| Compound | Space group | Case | Method | Remark | Result |
|---|---|---|---|---|---|
| monoclinic RaSr2(O2)3 | C2/m | O vacancy (VO) | ML-DD-RSH-CAM | further charges may be stable | trap level Et − Ev (+1/0) 2.02 eV |
| tetragonal RhIr2GeAs | I4mm | - | ML-PBEsol+SOC | - | ρ(300 K) 17.7 micro-ohm cm |
| La4Zr6As5 | Pmm2 | - | ML-r²SCAN | - | plasma energy ħω_p 2.06 eV |
| orthorhombic YTiSi | Imma | - | ML-r²SCAN | - | ρ(300 K) 70 micro-ohm cm |
| C8H14N4O6P2 | P-1 | - | ML-HSE | - | estimated energy gap 4.37 eV |
| tetragonal Y2AuRh2 | P4/mbm | - | ML-r²SCAN | without LO-TO splitting | top zone-centre optical mode 199 cm⁻¹ |
| trigonal NiTe2(0001)/InSe(0001) [P63/mmc] interface | - | - | ML-r2SCAN+rVV10 with HSE06 band edges | this method failed a lab check | Schottky barrier height for electrons 0.08 eV |
| trigonal Er2NBr2 | P-3m1 | neutral N vacancy (VN), N-rich | ML-r²SCAN | - | formation energy 4.64 eV |
| monoclinic Ni4OsPtO8 | Cc | - | ML-r2SCAN+U | - | B0 183 GPa |
| amorphous SiO2/HfO2 with an oxide layer of 75% Ho and 25% Nb | - | - | ML-r²SCAN | a learned potential made the glass; this method failed a lab check; the HfO2 is largely crystalline | ΔVt -0.228 V |
| monoclinic ordered CsKMo0.25W0.75Se4 | C2 | - | ML-r2SCAN+rVV10 | - | estimated energy gap 1.01 eV |
| orthorhombic UMnAl | Imm2 | - | ML-r²SCAN | - | shear modulus 59 GPa |
| triclinic C8H10N4O4 | P-1 | - | ML-r2SCAN+rVV10 | - | estimated energy gap 2.98 eV |
| hexagonal ZnO | P63mc | substitutional Tm on the Zn site (TmZn) | an ML model of the study of a defect (r2SCAN, against HSE06's band edges, with one trapped carrier's self-interaction removed) | further charges may be stable | defect formation energy at mid-gap under the most favorable growth conditions -0.33 eV |
| MgF2(101)/Na(110) interface | - | - | ML-r2SCAN+rVV10 | this method failed a lab check | interface separation energy 0.39 J/m² |
| Td-MoTe2/ML SnS | - | - | ML-r2SCAN+rVV10 | - | work of adhesion W_adh for rigid separation 0.33 J/m² |